A fitted model's guesses (not first-principles results):

When SrTiSiO5 [P21/c] is calculated with ML-r2SCAN, the static dielectric constant is 27.3.

When FrLaNb2O7 [P4/mmm] is calculated with ML-r²SCANh, the static dielectric constant is 74.